Approximate values from a learned model for known or invented materials (not calculations)

With ML-r²SCAN, we obtain for Ba2CdGe3 (space group C2/m) a predicted band gap of 0.00 eV.
Calculations on hexagonal Ca4 O9 Ta2 (space group P6_3/m) with ML-r²SCAN yield a predicted band gap of 5.10 eV.